Surrogate-model predictions

At the surrogate r2SCAN+rVV10 level, Ir4Si5 (001)/Mo3Ge (111) shows a work of separation of 4.46 J/m². At the surrogate r2SCAN+rVV10 level, germanium (111)/thallium bromide (110) shows a work of separation of 0.68 J/m².